Estimated by a model fitted to DFT

[ML-predicted r2SCAN+rVV10] Fm-3m YB12(111) on Fm-3m Co(111): work of separation per unit area = 5.53 J/m2
[ML-predicted r2SCAN+rVV10] Fm3̄m La(100)/I4̄2d SiO₂(100) interface (remark: this method failed a lab check: work of separation): work of separation per unit area = 2.87 J/m2
[ML-predicted r2SCAN+rVV10] Fm3̄m ZrB₁₂(100)/Cmcm ScGe(111) interface: work of separation per unit area = 2.66 J/m2
[ML-predicted r2SCAN+rVV10] Pm-3m TiRu(110) on I4/m Ti5Se4(100): work of separation per unit area = 1.91 J/m2
[ML-predicted r2SCAN+rVV10] I4/m Nb₅Te₄(110)/Pnma LaAsTe(001) interface (remark: this method failed a lab check: work of separation): work of separation per unit area = 0.63 J/m2
[ML-predicted r2SCAN+rVV10] R3̄m KYS₂(0001)/Pnnm RuSb₂(101) interface: work of separation per unit area = 0.33 J/m2
[ML-predicted r2SCAN+rVV10] Pm3̄m TbZn(110)/P6₃/mmc Ti₂InN(0001) interface: work of separation per unit area = 3.22 J/m2
[ML-predicted r2SCAN+rVV10] P6₃/mmc Mg(0001)/I4/mmm WSi₂(101) interface: work of separation per unit area = 2.2 J/m2
[ML-predicted r2SCAN+rVV10] Cmcm ScSi(010) on Pnma BaCu2Se2(001) (remark: this method failed a lab check: work of separation): work of separation per unit area = 2.27 J/m2
[ML-predicted r2SCAN+rVV10] Pd(111)/B-terminated NbB₂(0001) (remark: this method has passed no lab check, and failed one on pairs that react): interface separation energy = 4.22 J/m2
[ML-predicted r2SCAN+rVV10] Fm3̄m InTe(100)/Pm3̄m KZnF₃(100) interface (remark: this method failed a lab check: work of separation): work of separation per unit area = 0.48 J/m2
[ML-predicted r2SCAN+rVV10] R-3m Bi3Se4(0001) on I41/a CaWO4(001) (remark: this method failed a lab check: work of separation): work of separation per unit area = 0.29 J/m2
[ML-predicted r2SCAN+rVV10] Fm3̄m ThN(100)/P6₄22 TaSi₂(101̄1) interface: work of separation per unit area = 2.19 J/m2
[ML-predicted r2SCAN+rVV10] Fm-3m Ag(111) on Fd-3m LuIr2(110): work of separation per unit area = 2.68 J/m2
[ML-predicted r2SCAN+rVV10] Au(111) on ThO2(111) (fluorite structure) (remark: this method failed a lab check: a work of adhesion's change between two substrates): interface separation energy = 0.74 J/m2
[ML-predicted r2SCAN+rVV10] R3̄c TeO₃(011̄2)/Ibam Ba₂ZnBi₂(010) interface: work of separation per unit area = 2.65 J/m2
[ML-predicted r2SCAN+rVV10] Tl(0001) on TiO2(001) (anatase structure) (remark: this method failed a lab check: a work of adhesion's change between two substrates): interface separation energy = 0.53 J/m2
[ML-predicted r2SCAN+rVV10] F-43m BAs(111)B on F-43m BeS(111)B: work of separation per unit area = 1.66 J/m2
[ML-predicted r2SCAN+rVV10] I4/mmm ZrAl3(001) on R-3m B6P(10-11) (remark: this method failed a lab check: work of separation): work of separation per unit area = 2.74 J/m2
[ML-predicted r2SCAN+rVV10] Fm3̄m Cu(100)/Pm3̄m CsCl(100) interface (remark: this method failed a lab check: work of separation): work of separation per unit area = 0.54 J/m2
[ML-predicted r2SCAN+rVV10] P6₃/mmc V₂AlC(101̄0)/R3c Ag₃AsS₃(112̄0) interface (remark: this method failed a lab check: work of separation): work of separation per unit area = 1.41 J/m2
[ML-predicted r2SCAN+rVV10] P42/nmc HfO2(001) on I4/mmm Rb2HgO2(001): work of separation per unit area = 0.29 J/m2
[ML-predicted r2SCAN+rVV10] Pbcn Rh₂S₃(100)/Fm3̄m Ar(111) interface: work of separation per unit area = 0.16 J/m2
[ML-predicted r2SCAN+rVV10] Fm3̄m Ag(111)/C2/c ZrMo₂O₈(201̄) interface (remark: this method failed a lab check: work of separation): work of separation per unit area = 0.65 J/m2